Estimates, from a fitted model

# ML-estimated band gap [eV]; ML-estimated highest phonon frequency [cm⁻¹]
Sr17Fe3O7 [P42/ncm], 0.77 310
SnGaBS4, 2.44 772
La4SrIr4O15, 0.33 680
Y2PbS4, 2.00 317
Sr4InAgSe6, 2.21 215
In2HgS3.8Se0.2, 1.77 331
La(KTe)3, 2.38 159
Li2SiTeO6, 5.12 875
HfNH, 2.51 1297
CdZnO2 [Pnma], 2.69 537
Ag3TeNO3, 1.91 813
Cu0.96K1.54O16Ti7.04, 2.28 922
Ba0.4K2Mn0.6Se2, 2.59 228
CsAg2SeS6, 2.26 472
Ba3Eu2Cl1.97O5F0.03, 2.80 495
Ba6Tb2O11, 3.45 608
Cs2Pt(IBr2)2 [I4/mmm], 1.52 226
Li3P0.5N0.5O4, 5.85 1357
SrSi2TeO4, 3.64 1053
ZnAlGaS4, 3.91 435
NiS0.06O0.94, 3.33 482
SrAg7PS7, 1.95 458
CdCu2Sn0.92Ge0.08Se4, 0.96 242
Zn0.92Cu0.08Sb2O4, 2.44 713